{"formula": "tetragonal ordered CdTe0.5Se0.5", "sg": "#122", "case": "Sc_Cd center", "xc": "ML-r²SCAN+rVV10 with HSE06 band edges", "remark": "further charges may be stable", "(0/1−) charge transition level above the VBM [eV]": 1.86}
{"formula": "PdSn4 on InP(001)", "xc": "ML-r²SCAN with HSE06 band edges", "remark": "this method failed a lab check", "n-type SBH [eV]": 0.38}
{"formula": "Ti with Zr in solid solution (700 K)", "xc": "ML-DFT-r2SCAN", "grain-boundary segregation free energy ΔG_seg [eV]": -0.16}
{"formula": "BiOCl (001)/YCuS2 (100)", "xc": "ML-r²SCAN+rVV10", "remark": "this method failed a lab check", "work of separation per unit area [J/m2]": 0.32}
{"formula": "cubic Bi3Ga5O12", "sg": "#230", "case": "C_O center", "xc": "ML-r²SCAN with HSE06 band edges", "remark": "further charges may be stable", "(0/1−) charge transition level above the VBM [eV]": 1.71}
{"formula": "rhombohedral La9In5S21", "sg": "#146", "xc": "ML-r²SCAN+rVV10", "compression modulus [GPa]": 63}
{"formula": "ZrS3 monolayer/NbC (100) interface", "xc": "ML-r²SCAN+rVV10", "energy per unit area to separate the interface into unrelaxed slabs [J/m2]": 0.73}
{"formula": "a-SiO2/a-HfO2 interface with Mo–Sm oxide interlayer (cation ratio 75:25)", "xc": "ML-DFT-r2SCAN", "remark": "a learned potential made the glass; this method failed a lab check; the HfO2 is largely crystalline", "ΔV_th [V]": -0.301}
{"formula": "SiC (110) [F-43m]/Sc2Se3 (001) heterojunction", "xc": "ML-r²SCAN+rVV10 with HSE06 band edges", "barrier height for holes going from the film to the substrate [eV]": -0.53}
{"formula": "Na2S5 (110)/Cu3AsS4 (110) heterojunction", "xc": "ML-r²SCAN+rVV10 with HSE06 band edges", "barrier height for holes going from the film to the substrate [eV]": -0.51}
{"formula": "Ti4BiN", "sg": "Cmcm", "case": "(131) surface", "xc": "ML-DFT-r2SCAN", "E_vac − E_F [eV]": 3.82}
{"formula": "MoS2 monolayer/Cd (10-10) interface", "xc": "ML-r²SCAN+rVV10 with HSE06 band edges", "remark": "this method failed a lab check", "n-type SBH [eV]": 0.35}
{"formula": "NiRh2O4", "sg": "Pnma", "xc": "ML-r²SCAN, quasi-harmonic to first order", "direction-averaged linear expansion coefficient α_L(300 K) computed with the r2SCAN functional [ppm/K]": 7.1}
{"formula": "aluminum silicon oxynitride glass (Si/(Al+Si) = 0.47, N/(N+O) = 0.39)", "xc": "ML-DFT-r2SCAN", "remark": "a learned potential made the glass", "predicted bandgap with tail states [eV]": 3.36}
{"formula": "(10-17)-oriented rhombohedral SrIn4Sn2 surface", "sg": "#160", "xc": "ML-DFT-r2SCAN", "E_vac − E_F [eV]": 3.78}
{"formula": "Hf4Ta12Fe7Ni32Ge20", "sg": "P-42m", "xc": "ML-DFT-r2SCAN", "formation energy [eV per atom]": -0.39}
{"formula": "orthorhombic Sc2GaN", "sg": "#59", "xc": "ML-r²SCAN, quasi-harmonic to first order", "direction-averaged linear expansion coefficient α_L(300 K) computed with the r2SCAN functional [ppm/K]": 10.2}
{"formula": "tetragonal Al28Ga5Fe7Rh3", "sg": "#136", "xc": "ML-DFT-r2SCAN", "orientation-averaged linear expansion coefficient α(300 K) [ppm/K]": 10.6}
{"formula": "monoclinic TiMn4SnSe12", "sg": "#10", "xc": "ML-r²SCAN+rVV10", "remark": "without LO-TO splitting", "highest-frequency Γ mode without LO–TO splitting [cm-1]": 287}
{"formula": "TiGe2 (010)/CuInSe2 (110)", "xc": "ML-r²SCAN+rVV10", "remark": "this method failed a lab check", "work of separation per unit area [J/m2]": 1.08}
{"formula": "Sn0.47Ga0.37Zn0.16O1.65 glass", "xc": "ML-r²SCAN+rVV10", "remark": "a learned potential made the glass", "gravimetric density [g/cm^3]": 6.07}
{"formula": "amorphous Si48Mg29Ti23 oxide", "xc": "ML-DFT-r2SCAN", "remark": "a learned potential made the glass", "predicted bandgap with tail states [eV]": 3.16}
{"formula": "Sr3CrNi2Mo2O12", "sg": "P1", "xc": "ML-r²SCAN+U", "remark": "without LO-TO splitting", "highest-frequency Γ mode without LO–TO splitting [cm-1]": 794}
{"formula": "tetragonal LuMgPt9W", "sg": "#123", "xc": "ML-DFT-r2SCAN", "resistivity ρ at 300 K [micro-ohm cm]": 25.2}